Surrogate-model predictions for possibly hypothetical materials:

ML-r²SCAN+rVV10 with HSE06 band edges gives a hexagonal indium nitride (10-10)/tetragonal tin dioxide (100) heterostructure a valence band offset of the film with respect to the substrate of 1.93 eV.

ML-r²SCAN+rVV10 predicts that Ru(0001) on NaF(001) (rock salt structure) (remark: this method failed a lab check) has a work of separation of 0.44 J m⁻².

ML-DFT-r2SCAN gives glassy 91.3SiO2-5.4Al2O3-3.3La2O3 (mol%) (remark: a learned potential made the glass) a form. energy of -2.98 eV per atom.

ML-DFT-r2SCAN gives Ba3CaSi8O8N8 (Fdd2) an effective mass of electrons of 0.72 m₀.

ML-DFT-r2SCAN gives a (001) slab of Pt2Fe2B (I4/mmm, tetragonal) an Ead of F using r²SCAN of -0.22 eV.

ML-r²SCAN+rVV10 predicts that a (01-12) slab of Si3Te2S (P-3m1, trigonal) has a surface energy γ of 0.30 J m⁻².

ML-DFT-r2SCAN gives the neutral oxygen vacancy in K2Ru(SO4)2·6H2O (P21/c, monoclinic) (μ_O at the O-rich limit) an energy of formation of 2.51 eV.

ML-r²SCAN+rVV10 with HSE06 band edges predicts that P-3m1 TiS2(0001) on Pnma Ca3SiO(001) has a valence band offset of the film with respect to the substrate of -0.45 eV.

ML-r²SCAN+rVV10 predicts that C2/m Nb6C5(021) on Fm-3m BaF2(111), fit 2 (remark: this method failed a lab check) has a work of separation of 0.96 J m⁻².

ML-DFT-r2SCAN gives ordered Sr3Zr0.125Ti0.875O5 (I-4m2, tetragonal) a formation energy per atom of -3.23 eV per atom.

ML-DFT-r2SCAN predicts that amorphous SiO2/HfO2 with an oxide layer of 50% Po and 50% Tl (remark: a learned potential made the glass; this method failed a lab check; the HfO2 is largely crystalline) has a threshold voltage shift of -1.038 V.

ML-DFT-r2SCAN predicts that AgPtSr2 (Amm2, orthorhombic) has an ωp of 3.96 eV.